Fe6NiGa2 in Immm / ML-DFT (r2SCAN) / bulk modulus 155 GPa
SrMgSn in P-62m, (20-21) surface / ML-DFT (r2SCAN) / surface energy 0.77 J/m²